compound  symmetry  system  theory  remark  ionisation energy [eV]
PrV3O9  C2221  (001) surface, from the bulk band edges  ML-DFT-r2SCAN  4f levels left out  7.26
PaO(BO3)  #12  (001) slab, from the bulk band edges  ML-DFT-r2SCAN  -  7.52
Na2Cs2TiS4  #12  (51-1) slab, from the bulk band edges  ML-DFT-r2SCAN  -  4.42
Te2SO7  #216  (210) slab, from the bulk band edges  ML-DFT-HSE06  -  8.11
NiSn2F6  P-3  (0001) surface, from the bulk band edges  ML-DFT-HSE06  -  6.43
InPaO4  #141  (100) slab, from the bulk band edges  ML-DFT-HSE06  -  7.67
Ag2H2P2O7  #70  (113) slab, from the bulk band edges  ML-DFT-r2SCAN  -  6.55
NaSH (sodium hydrosulfide)  #11  (102) slab, from the bulk band edges  ML-r2SCAN+rVV10  -  5.18
Li5Cd4Al2VS12  #6  (010) slab, from the bulk band edges  ML-DFT-HSE06  -  6.55
AgRuO2  #166  (01-15) slab, from the bulk band edges  ML-r2SCAN+U  -  4.92
Fr2ZnTiS4  #70  (010) slab, from the bulk band edges  ML-r2SCAN+rVV10  -  5.33
Na3PO4  Pmn21  (110) surface, from the bulk band edges  ML-DFT-r2SCAN  -  4.81